A fitted model's guesses for real and hypothetical materials (not simulated directly)

compound; theory; remark; result
BaSnO3/SrZr0.75Ti0.25O3 on KTa0.25Nb0.75O3(001); an ML model of a dielectric-dependent hybrid+SOC; this method failed a lab check; conduction-band offset (SrZr0.75Ti0.25O3 minus BaSnO3) 1.6 eV
interface of KNbO3 with PbTi0.5Hf0.5O3, pseudomorphic on NdScO3(001); an ML model of a dielectric-dependent hybrid+SOC; this method failed a lab check; conduction-band offset (PbHf0.5Ti0.5O3 minus KNbO3) 1.1 eV
Ba0.5Pb0.5SnO3/SrZr0.25Sn0.75O3 on PbZr0.25Sn0.75O3(001); an ML model of a dielectric-dependent hybrid+SOC; this method failed a lab check; conduction-band offset (SrZr0.25Sn0.75O3 minus Ba0.5Pb0.5SnO3) 1.6 eV
interface of Ba0.5Pb0.5Hf0.75Ge0.25O3 with Ca0.5Ba0.5TiO3, pseudomorphic on NdGaO3(001); an ML model of a dielectric-dependent hybrid+SOC; this method failed a lab check; conduction-band offset (Ba0.5Ca0.5TiO3 minus Ba0.5Pb0.5Hf0.75Ge0.25O3) -1.1 eV
interface of β-Ga1.75Y0.25O3 with β-AlGaO3, pseudomorphic on β-Ga2O3(010); an ML model of a dielectric-dependent hybrid+SOC; this method failed a lab check; conduction-band offset (β-AlGaO3 minus β-Y0.25Ga1.75O3) 0.9 eV
interface of Ba0.5Pb0.5Hf0.25Ti0.75O3 with KTaO3, pseudomorphic on KTaO3(001); an ML model of a dielectric-dependent hybrid+SOC; this method failed a lab check; conduction-band offset (KTaO3 minus Ba0.5Pb0.5Hf0.25Ti0.75O3) 0.2 eV
interface of β-AlGaO3 with β-Al0.25In0.25Ga1.5O3, pseudomorphic on β-In0.25Ga1.75O3(010); an ML model of a dielectric-dependent hybrid+SOC; this method failed a lab check; conduction-band offset (β-Al0.25In0.25Ga1.5O3 minus β-AlGaO3) -1.0 eV
interface of BaTi0.25Zr0.75O3 with PbTiO3, pseudomorphic on KTa0.75Nb0.25O3(001); an ML model of a dielectric-dependent hybrid+SOC; this method failed a lab check; conduction-band offset (PbTiO3 minus BaZr0.75Ti0.25O3) -0.7 eV